an ML model of a dielectric-dependent hybrid with spin–orbit coupling predicts that the interface of NaSbO3 with Ag0.5Na0.5TaO3, coherently strained to (001)-oriented NdGaO3 (remark: this method failed a lab check) has a conduction-band offset (Na0.5Ag0.5TaO3 minus NaSbO3) of 1.23 eV. an ML model of a dielectric-dependent hybrid with spin–orbit coupling predicts that the interface of PbGe0.75Hf0.25O3 with PbHfO3, coherently strained to (001)-oriented NdScO3 (remark: this method failed a lab check) has a conduction-band offset (PbHfO3 minus PbHf0.25Ge0.75O3) of 0.54 eV.